Approximate values: calculated results with some random noise added.

Modelling vacancy-mediated Ru diffusion on the Nb sublattice in bcc niobium (No. 229) with approximate r²SCAN, one finds that the E_f^vac is about 2.19 eV.
What does approximate r2SCAN+rVV10 with HSE06 band edges give for the valence band lineup (BP measured from TlBiTe2) of F-43m BP(110) on R-3m TlBiTe2(10-14)? about 0.96 eV.
Evaluating the substitutional impurity energy on the arsenic site in the second atomic plane of AlAs, referenced to the principal interface site for Te in place of As at the interface of AlAs on GaAs(001) (1.56×10¹⁴ per cm²) with approximate r²SCAN gives 0.08 eV.
Entry for Sn incorporated on Ge or Si sites at the boundary between the Si0.5Ge0.5 layer and the underlying Si(110) (incorporated dose: 0.6x10^14 at/cm2) (remark: the alloy is an ordered stand-in): approximate r²SCAN segregation energy from bulk Si0.5Ge0.5 = about 0.02 eV.
According to approximate HSE06, the energy change on moving the impurity from bulk germanium to the interface for H as an interstitial at the interface of Ge on Si(111) (1.95×10¹⁴ per cm²) equals about 0.03 eV.
For a pair made of a substitutional P dopant and a substitutional Si dopant in diamond-cubic germanium, we find the approximate HSE06 pairing energy (neutral pair from neutral constituents, positive = bound) to be about -0.2 eV.
System: Cl in an interfacial interstitial site of the GaAs/Ge(001) heterostructure (incorporated dose: 1.55x10^14 at/cm2) (remark: another sort of site lies lower); functional: approximate r²SCAN; energy change on moving the impurity from bulk germanium to the interface: about -0.18 eV.
Our approximate r2SCAN+rVV10 with HSE06 band edges estimate of the conduction band lineup (Cu3NbS4 measured from Ge2ON2) for a Cu3NbS4 (110)/Ge2ON2 (110) junction is about -0.34 eV.
Going by approximate HSE06, the migration energy barrier along the [0 1 0] direction for Si_i migration in θ-alumina (No. 12, net charge +4) (remark: In r2SCAN a form with the displaced host atom further from the guest, or the host further rearranged, lies up to 0.2 eV below the lowest compact form) should be about 1.40 eV.
